Estimated by a model fitted to DFT

estimated r²SCAN+rVV10 gives P4/mmm BaNb4O6(001) on top of P63/mmc BN(0001) (remark: this method failed a lab check: work of separation) a work of separation of 0.6 J/m². estimated r²SCAN+rVV10 gives Im-3m Ta(100) on I4/m Nb21S8(100) a work of separation of 4.4 J/m². estimated r²SCAN+rVV10 gives Im-3m Ta(110) on top of Fm-3m Au(110) a work of separation of 4.3 J/m². estimated r²SCAN+rVV10 gives Pm-3m KMgF3(100) on top of P21/c As2S3(010) a work of separation of 0.2 J/m².